Estimates, from a fitted model

Columns: ML-estimated band-gap energy [eV]; ML-estimated Debye temperature θ_D [K]; ML-estimated thermal expansion coefficient [10⁻⁶ K⁻¹]; ML-estimated volume per atom [Å³]; ML-estimated polycrystalline shear modulus [gigapascals]
SnTe2Se6 | 1.07 174 17 27 14.9
LaAs5 (No. 11) | 0.40 243 13 24 27.1
Ba3Fe0.99Co0.01S4Cl | 1.64 233 16 27 19.9
NaRbB4O7 | 5.28 413 21 12.1 24.0
Ho2Sn8Te2O9 | 1.28 230 15 20 24.3
KInTe2O5.7S0.3 | 3.89 251 19 16.6 20.6
AsSeRh0.25Os0.75 | 0.91 358 7.7 17.7 90
NaTi1.19W0.81O6 | 3.21 434 11 12.5 49.6
Ba4Li0.98CuAg0.02C2O10 | 2.51 323 17 14.2 31.6
Y0.21Al0.79N | 4.45 688 5.6 11.5 87
Li2ZnSnS1.6Te2.4 | 1.55 221 11 26 14.0
RbGdTe2O6 | 3.62 243 18 17.8 21.2
GaAs0.34Sb0.66 | 0.71 292 6.5 26 38.1
C2H3LiO6 | 6.83 388 33 9.6 14.1
Ag5GaSe6Sr2 | 1.40 191 17 24 18.8
CaLiP | 2.27 495 16 19.5 43.1